The numbers that follow are not calculations or measurements: all are machine-learned estimates of what the specified method would give. Some random noise has been added.

Our ML-predicted r2SCAN estimate of the segregation energy (energy change on moving the dopant from inside the semiconductor to its most stable interface site) for Ta at an interstitial site where Y meets Ge(001) (remark: an idealized interface) is -2.8 eV.
If you need the work of separation for Ti-ended Mn5Si3-type Ti5Si3(0001) coated with TiAl(101), with 3.1 atoms of N per square nanometre at the boundary (remark: this method has passed no lab check, and failed one on pairs that react), ML-predicted r2SCAN+rVV10 gives 2.9 J/m².
If ML-predicted HSE06 is used for the Ru adatom and a single Sn atom replacing W side by side in monolayer WSe2, the resulting defect-pair binding energy (all species neutral, positive for attraction) is 3.1 eV.
What does ML-predicted HSE06 give for the pair stabilization energy (energy saved by combining two neutral defects into a neutral complex) of Cd on a host lattice site paired with the B_i defect at nearest-neighbour distance in germanium? 1.2 eV.
If ML-predicted HSE06 is used for the complex formed when one Li atom in an interstitial position joins a complex of one vacancy and two S on adjoining lattice sites in Si (Fd-3m) (remark: all defects neutral), the resulting interstitial trapping energy is 2.04 eV.
In this work, the bulk-to-interface segregation energy for an extra N atom between lattice sites at the interface of Ni2Ga3 on Ge(001) (remark: an idealized interface) at the ML-predicted r2SCAN level is -1.7 eV.
This section concerns Pt on the Ti sublattice next to one Li atom in place of a host Ti atom in rutile TiO2, whose pairing energy (isolated neutral defects minus neutral pair, positive if bound) in ML-predicted HSE06 is 0.5 eV.
At the ML-predicted HSE06 level, the binding energy (neutral pair relative to its separate neutral parts, positive if bound) for one Al atom in an interstitial position and Sb at a site normally held by Si on neighbouring sites in Si (Fd-3m) is 0.17 eV.
For the defect binding energy (pair and separate parts all uncharged, positive means bound) of the La-on-Hf substitution paired with the Au_i defect at nearest-neighbour distance in HfZrO4, ML-predicted HSE06 yields 1.4 eV.
As for Cu(001) on Ta-ended TaB2(0001) (aluminium diboride structure) with 7.6 atoms/nm² of O between them (remark: not checked against measurements), the relaxed separation work (lower of the values for leaving the impurity on the film or on the substrate) with ML-predicted r2SCAN comes out at 1.5 J/m2.
According to ML-predicted HSE06, the binding energy (cost of moving the two defects far apart, all species neutral) for substitutional Nb on the Si site next to a single W atom replacing Si in Si equals about 2.74 eV.
The ML-predicted HSE06 defect-pair binding energy for a single Sn atom replacing Ge with F at a site normally held by Si as its nearest neighbour in SiGe (remark: all defects neutral) is about 0.8 eV.
For the F interstitial at the junction of SrSi and SiGe(110) (remark: an idealized interface), the ML-predicted r2SCAN dopant segregation energy (positive if the dopant prefers the semiconductor interior to every interface site) is -1.43 eV.
